{"compound": "trigonal KSnMoH6", "space_group": "#149", "method": "ML-r2SCAN+U+rVV10", "hole effective mass mp* [mₑ]": 2.18}
{"compound": "trigonal Ac3TaInO10", "space_group": "#156", "method": "ML-r2SCAN", "ε_inf": 5.61}
{"compound": "CuGa2O4", "space_group": "P21/m", "system": "neutral Ga vacancy, Ga-rich", "method": "ML-r2SCAN+U", "energy of formation [eV]": 7.83}
{"compound": "tetragonal BaSrPdO4 (111)", "space_group": "#123", "method": "ML-RPBE", "DFT-RPBE adsorption energy E_ads of O [eV]": 2.20}
{"compound": "monoclinic SrAu3Si2 (001)", "space_group": "#12", "method": "ML-r2SCAN", "WF [eV]": 2.92}
{"compound": "monoclinic CdAg2Sn3Te6Se2 (001)", "space_group": "#15", "system": "from the bulk band edges", "method": "ML-HSE06", "ionization potential [eV]": 5.46}
{"compound": "BaF2(110) [Fm-3m]/GaSe(0001) [P-6m2] heterointerface", "method": "ML-r2SCAN+rVV10 with HSE06 band edges", "valence band step from GaSe to BaF2 [eV]": -3.04}
{"compound": "LaYSc2Co", "space_group": "P4/mmm", "system": "(210) surface", "method": "ML-RPBE", "adsorption energy of CH3 calculated with the RPBE functional [eV]": 0.06}